Task: estimate the ML-r2SCAN with HSE06's shift result for amorphous aluminum zirconium lanthanum oxide (Zr/(Al+Zr+La) = 0.32, La/(Al+Zr+La) = 0.29) (remark: a learned potential made the glass; this method failed a lab check).
Answer: estimated Tauc gap energy E$_T$ 5.48 eV

Task: estimate the ML-r2SCAN with HSE06's shift result for amorphous HfAlZrLaON (17 at.% Hf, 15.8 at.% Al, 3.6 at.% Zr, 3.2 at.% La, 41.7 at.% O and 18.7 at.% N) (remark: a learned potential made the glass; this method failed a lab check).
Answer: estimated Tauc gap energy E$_T$ 3.86 eV

Q: What does ML-r2SCAN with HSE06's shift give for amorphous tungsten phosphorus zinc lanthanum oxide (P/(W+P+Zn+La) = 0.3, Zn/(W+P+Zn+La) = 0.13, La/(W+P+Zn+La) = 0.11) (remark: a learned potential made the glass; this method failed a lab check)?
A: The estimated Tauc gap energy E$_T$ is 4.37 eV.

Task: estimate the ML-r2SCAN with HSE06's shift result for amorphous tellurium niobium oxide (Nb/(Te+Nb) = 0.42) (remark: a learned potential made the glass; this method failed a lab check).
Answer: estimated Tauc gap energy E$_T$ 3.63 eV

Task: estimate the ML-r2SCAN with HSE06's shift result for amorphous Al63Si28Hf9 oxide (remark: a learned potential made the glass; this method failed a lab check).
Answer: estimated Tauc gap energy E$_T$ 6.14 eV

Q: What does ML-r2SCAN with HSE06's shift give for amorphous Lu65Hf35 oxynitride with 7% N (remark: a learned potential made the glass; this method failed a lab check)?
A: The estimated Tauc gap energy E$_T$ is 4.40 eV.

Task: estimate the ML-r2SCAN with HSE06's shift result for amorphous hafnium bismuth lanthanum oxide (Bi/(Hf+Bi+La) = 0.32, La/(Hf+Bi+La) = 0.32) (remark: a learned potential made the glass; this method failed a lab check).
Answer: estimated Tauc gap energy E$_T$ 3.64 eV

Task: estimate the ML-r2SCAN with HSE06's shift result for amorphous As–P (41 at.% As and 59 at.% P) (remark: a learned potential made the glass; this method failed a lab check).
Answer: estimated Tauc gap energy E$_T$ 1.21 eV

Q: What does ML-r2SCAN with HSE06's shift give for amorphous SiAlON (20.1 at.% Si, 16.5 at.% Al, 60.2 at.% O and 3.2 at.% N) (remark: a learned potential made the glass; this method failed a lab check)?
A: The estimated Tauc gap energy E$_T$ is 6.15 eV.

Q: What does ML-r2SCAN with HSE06's shift give for amorphous Zr39Ta38Ti23 oxide (remark: a learned potential made the glass; this method failed a lab check)?
A: The estimated Tauc gap energy E$_T$ is 4.42 eV.

Q: What does ML-r2SCAN with HSE06's shift give for amorphous tellurium titanium lead oxide (Ti/(Te+Ti+Pb) = 0.25, Pb/(Te+Ti+Pb) = 0.19) (remark: a learned potential made the glass; this method failed a lab check)?
A: The estimated Tauc gap energy E$_T$ is 3.58 eV.

Q: What does ML-r2SCAN with HSE06's shift give for amorphous hafnium aluminum zirconium tantalum oxide (Al/(Hf+Al+Zr+Ta) = 0.26, Zr/(Hf+Al+Zr+Ta) = 0.16, Ta/(Hf+Al+Zr+Ta) = 0.12) (remark: a learned potential made the glass; this method failed a lab check)?
A: The estimated Tauc gap energy E$_T$ is 5.10 eV.

Q: What does ML-r2SCAN with HSE06's shift give for amorphous aluminum hafnium zirconium oxide (Hf/(Al+Hf+Zr) = 0.15, Zr/(Al+Hf+Zr) = 0.09) (remark: a learned potential made the glass; this method failed a lab check)?
A: The estimated Tauc gap energy E$_T$ is 5.71 eV.

Q: What does ML-r2SCAN with HSE06's shift give for amorphous aluminum zirconium silicon oxide (Zr/(Al+Zr+Si) = 0.17, Si/(Al+Zr+Si) = 0.15) (remark: a learned potential made the glass; this method failed a lab check)?
A: The estimated Tauc gap energy E$_T$ is 5.65 eV.

Task: estimate the ML-r2SCAN with HSE06's shift result for amorphous Zn–Te–S (12 at.% Zn, 72 at.% Te and 16 at.% S) (remark: a learned potential made the glass; this method failed a lab check).
Answer: estimated Tauc gap energy E$_T$ 0.61 eV

Q: What does ML-r2SCAN with HSE06's shift give for amorphous Te86Sr14 oxide (remark: a learned potential made the glass; this method failed a lab check)?
A: The estimated Tauc gap energy E$_T$ is 3.64 eV.